The reference value for the ML-estimated shear modulus of Sr3Pd2 is 13.9 GPa.
Assume the ML-estimated shear modulus of Cr$_{2}$Si is 137 GPa.
AlCu$_{2}$Ru is associated with an ML-estimated shear modulus of 69 GPa.
The room-temperature ML-estimated rigidity modulus of La$_{0.743}$Os$_{1.7}$Co$_{2.3}$Sb$_{12}$ [Im$\bar{3}$] comes to 55 GPa.